Rough figures, taken from calculations and perturbed at random.

Evaluating the barrier to migration along the (0 0 1) plane for Sn migration by the interstitial mechanism in GeO2 (P42/mnm, rutile, charge +2) (remark: r2SCAN's barrier changed by -0.31 eV from the smaller supercell to the larger, so it may not be converged in the cell's size; In r2SCAN, at the highest saddle, a mostly filled level lies 0.25 eV above the host's conduction edge, so with that method's gap the defect may not hold this charge there) with approximate HSE06 gives 3.29 eV.
Estimated trap level E_t − E_v (+/0) for the Hᵢ–V_B pair in cubic BN (approximate HSE06): 0.30 eV.
Result for interstitial sulfur diffusion in 4H-SiC (P6₃mc, +2 charge state, unpaired electrons: 2) (remark: The search reached its limit of time before it had tried every likely hop, so a lower path is likelier than usual; In r2SCAN, with 0 unpaired electrons, a form that isn't compact lies up to 1.0 eV below the one that the barrier counts from; In r2SCAN, in the spin of this record, a form with the displaced host atom further from the guest, or the host further rearranged, lies up to 0.4 eV below the lowest compact form; If the spin changes on the way, to 0 unpaired electrons, the barrier in r2SCAN could be as low as 2.37 eV; If the spin changes on the way, to 0 unpaired electrons, the barrier in HSE06 could be as low as 2.30 eV), approximate r2SCAN level, barrier to migration along the (0 0 1) plane: about 2.8 eV.
Here the E_a for diffusion for the cobalt–vacancy pair moving on the ruthenium sublattice in hcp Ru (P6₃/mmc) is given by approximate r2SCAN as 4.80 eV.
Density functional theory with approximate r2SCAN puts the highest transition state energy for dopant hopping for N migration by the vacancy mechanism in TiO2 (I41/amd, anatase, on O's site, paired with a vacancy of O, charge +1) (remark: The lowest form's or the saddle's largest moves, in the smaller cell and then in HSE06, add up to over 0.8 Å, so HSE06's value is less sure) at 0.78 eV.
When the Ta_Hf–Sc_Hf pair in o-HfO₂ (Pca2₁) (remark: some electrons of Sc_Hf–Ta_Hf(-8) may be the host's own; Sc_Hf–Ta_Hf(-8) may not be converged) is treated with approximate HSE06, the metastable trap level E_t − E_v (7-/8-) is 5.51 eV.
The approximate r2SCAN+rVV10 with HSE06 band edges value of the CBO (HfZrO₄ − GeSe) for P-1 HfZrO4(001) [baddeleyite (001)] on Pnma GeSe(001) is about 0.62 eV.
For the Hᵢ–V_Se pair in 2H-WSe₂, the approximate HSE06 complex binding energy (positive means attraction) for neutral defects is about 1.83 eV.
Property: relative energy when substituting for Ge in the first Ge atomic layer (main interface site = 0); system: substitutional B on Ge or Si sites at the Ge/Si(001) interface (2D concentration of 1.69×10¹⁴ atoms per cm²); approximate r2SCAN value: about -0.01 eV.
Going by approximate r2SCAN, the activation barrier for 3D migration (upper bound) for interstitial nitrogen diffusion in ordered ferroelectric HfZrO₄ (Pc, -3 charge state) should be 2.1 eV.
In this work, the rigid work of separation for a-HfO₂ with a Pt₃Nb metal gate (remark: a learned potential made the glass) at the approximate r2SCAN level is 2.6 J m-2.
Checked the approximate r2SCAN+rVV10 with HSE06 band edges φ_Bn for P63/mmc Sr(10-10) on Fm-3m RbBr(100) (remark: this method failed a lab check: a barrier's change between two metals on one substrate) and got 0.09 eV.
